Estimated by a model fitted to DFT

Formula; Symmetry; System; Method; Result
ferroelectric orthorhombic HfO2; -; silicon incorporated on the hafnium sublattice neighboring bromine incorporated on the oxygen sublattice; surrogate HSE06; binding energy (positive if they attract) (Br_O(+3) + Si_Hf(+1) → Br_O–Si_Hf(+4)) 1.08 eV
4H-SiC; -; platinum incorporated on the carbon sublattice neighboring phosphorus incorporated on the carbon sublattice; estimated HSE06; binding energy (positive if they attract) (P_C(+1) + Pt_C(+2) → P_C–Pt_C(+3)) -0.67 eV
wurtzite GaN; #186; interstitial nitrogen neighboring cadmium incorporated on the gallium sublattice; ML-HSE06; binding energy (positive if they attract) (between neutral defects) 2.36 eV